At the ML-r2SCAN with HSE06 band edges level, a film of Hf2Au on CdSe (0001) (remark: this method failed a lab check) shows a Schottky barrier to the conduction band of -0.48 eV. At the ML-r2SCAN with HSE06 band edges level, La5Si3 on 3C-SiC(001) (remark: this method failed a lab check) shows a Schottky barrier to the conduction band of 0.42 eV. According to ML-r2SCAN with HSE06 band edges, a film of Ca2N on AlN (000-1) (remark: this method failed a lab check) has a Schottky barrier to the conduction band of 3.22 eV. At the ML-r2SCAN with HSE06 band edges level, a film of Pt2Ga3 on ZnO (0001) (remark: this method failed a lab check) shows a Schottky barrier to the conduction band of 0.04 eV. At the ML-r2SCAN with HSE06 band edges level, a film of AuGa2 on AlN (0001) (remark: this method failed a lab check) shows a Schottky barrier to the conduction band of 2.39 eV. At the ML-r2SCAN with HSE06 band edges level, a film of CaSi on β-Ga2O3 (100) (remark: this method failed a lab check) shows a Schottky barrier to the conduction band of -0.06 eV. According to ML-r2SCAN with HSE06 band edges, a film of PtCoO2 on GaP (001) (remark: this method failed a lab check) has a Schottky barrier to the conduction band of 1.15 eV. At the ML-r2SCAN with HSE06 band edges level, a film of ZrNi on GaAs (110) (remark: this method failed a lab check) shows a Schottky barrier to the conduction band of 0.50 eV. According to ML-r2SCAN with HSE06 band edges, Pd2Ge on GaN(10-10) (remark: this method failed a lab check) has a Schottky barrier to the conduction band of 1.32 eV. At the ML-r2SCAN with HSE06 band edges level, a film of YRh5 on Si (111) (remark: this method failed a lab check) shows a Schottky barrier to the conduction band of 0.55 eV. At the ML-r2SCAN with HSE06 band edges level, PdTe2 on AlGaSb2(001) (remark: this method failed a lab check) shows a Schottky barrier to the conduction band of 0.56 eV. According to ML-r2SCAN with HSE06 band edges, a film of Ni3B on c-BN (001) (remark: this method failed a lab check) has a Schottky barrier to the conduction band of 3.21 eV. At the ML-r2SCAN with HSE06 band edges level, a film of Ta5B6 on GaAs (110) (remark: this method failed a lab check) shows a Schottky barrier to the conduction band of 0.49 eV. According to ML-r2SCAN with HSE06 band edges, a film of MoIr3 on CdSe (000-1) (remark: this method failed a lab check) has a Schottky barrier to the conduction band of 0.24 eV. According to ML-r2SCAN with HSE06 band edges, a film of Nb2Se3 on InGaAs2 (001) (remark: this method failed a lab check) has a Schottky barrier to the conduction band of 0.07 eV. At the ML-r2SCAN with HSE06 band edges level, a film of Ti2In5 on AlAs (001) (remark: this method failed a lab check) shows a Schottky barrier to the conduction band of 0.78 eV. According to ML-r2SCAN with HSE06 band edges, ScNi2 on BAs(110) (remark: this method failed a lab check) has a Schottky barrier to the conduction band of 1.36 eV. According to ML-r2SCAN with HSE06 band edges, a film of NbN on 4H-SiC (000-1) (remark: this method failed a lab check) has a Schottky barrier to the conduction band of 1.33 eV. At the ML-r2SCAN with HSE06 band edges level, a film of MoPt2Si3 on GaN (10-10) (remark: this method failed a lab check) shows a Schottky barrier to the conduction band of 0.76 eV. At the ML-r2SCAN with HSE06 band edges level, a film of CuAl on diamond (001) (remark: this method failed a lab check) shows a Schottky barrier to the conduction band of 4.65 eV. At the ML-r2SCAN with HSE06 band edges level, a film of YGa2 on GaN (0001) (remark: this method failed a lab check) shows a Schottky barrier to the conduction band of 0.97 eV. At the ML-r2SCAN with HSE06 band edges level, Hf2Au on Si(110), with segregated Sn (remark: this method failed a lab check) shows a Schottky barrier to the conduction band of 0.34 eV. At the ML-r2SCAN with HSE06 band edges level, Ni2P on GaN(0001) (remark: this method failed a lab check) shows a Schottky barrier to the conduction band of 1.34 eV. According to ML-r2SCAN with HSE06 band edges, a film of Ta3B4 on 6H-SiC (0001) (remark: this method failed a lab check) has a Schottky barrier to the conduction band of 0.69 eV. At the ML-r2SCAN with HSE06 band edges level, a film of TiNi2Ga on Si (110) (remark: this method failed a lab check) shows a Schottky barrier to the conduction band of 0.39 eV. At the ML-r2SCAN with HSE06 band edges level, a film of Nb3Os on H-terminated diamond (001) (remark: this method failed a lab check) shows a Schottky barrier to the conduction band of 4.43 eV. At the ML-r2SCAN with HSE06 band edges level, a film of Er3Si5 on c-BN (001) (remark: this method failed a lab check; 4f levels left out) shows a Schottky barrier to the conduction band of 3.35 eV. According to ML-r2SCAN with HSE06 band edges, a film of NbS on β-Ga2O3 (001) (remark: this method failed a lab check) has a Schottky barrier to the conduction band of 0.20 eV. According to ML-r2SCAN with HSE06 band edges, a film of CuS2 on InAlAs2 (110) (remark: this method failed a lab check) has a Schottky barrier to the conduction band of 0.59 eV. At the ML-r2SCAN with HSE06 band edges level, a film of Yb3Ge5 on ZnO (000-1) (remark: this method failed a lab check) shows a Schottky barrier to the conduction band of 0.04 eV. According to ML-r2SCAN with HSE06 band edges, a film of TiAl3 on GaAs (001) (remark: this method failed a lab check) has a Schottky barrier to the conduction band of 0.44 eV. According to ML-r2SCAN with HSE06 band edges, a film of Ta2AlC on c-BN (110) (remark: this method failed a lab check) has a Schottky barrier to the conduction band of 3.07 eV.